Estimated by a model fitted to DFT

crystalline InGaZnO4, with Ga and Zn ordered in rows, Hf_In-Si_Ga complex; ML-predicted HSE06; binding energy in the neutral charge state -0.13 eV